Calculated results with some random noise added

The P_{N}-Si_{Ga} complex in hexagonal GaN was studied in approximate HSE06, where its binding energy of the complex (isolated defects minus complex) for neutral pair from neutral constituents equals -0.08 eV.

Cl on S's site next to O on S's site in 2H-MoS2 (space group P63/mmc) was studied in approximate HSE06, where its binding energy of the complex (isolated defects minus complex) for Cl_{S}⁰ + O_{S}⁰ ⇌ (Cl_{S}–O_{S})⁰ equals -0.02 eV.

Within approximate HSE06, the As_{Si}-B_{Si} complex in Si-I is found to have a binding energy of the complex (isolated defects minus complex) for Fermi energy at mid-gap of 0.02 eV.

Within approximate HSE06, the Al_{Y}-Ca_{Y} complex in cubic Y₂O₃ is found to have a binding energy of the complex (isolated defects minus complex) for Fermi energy at the conduction band edge of -0.35 eV.

The V_{O}-Hᵢ complex in alpha-Al₂O₃ was studied in approximate HSE06, where its binding energy of the complex (isolated defects minus complex) for V_{O}²⁻ + Hᵢ¹⁻ ⇌ (V_{O}–Hᵢ)³⁻ equals 0.58 eV.

As on Si's site next to interstitial C in 4H-SiC (space group P63mc) was studied in approximate HSE06, where its binding energy of the complex (isolated defects minus complex) for As_{Si}¹⁺ + Cᵢ¹⁻ ⇌ (As_{Si}–Cᵢ)⁰ equals 0.57 eV.

Within approximate HSE06, the F_{O}-N_{O} complex in hexagonal La₂O₃ is found to have a binding energy of the complex (isolated defects minus complex) for F_{O}¹⁻ + N_{O}¹⁻ ⇌ (F_{O}–N_{O})²⁻ of -0.18 eV.

Within approximate HSE06, the C_{O}-C_{O} complex in monoclinic ZrO₂ (space group P2₁/c) (remark: a level of C_O–C_O may be missing) is found to have a binding energy of the complex (isolated defects minus complex) for C_{O}²⁻ + C_{O}⁰ ⇌ (C_{O}–C_{O})²⁻ of 2.37 eV.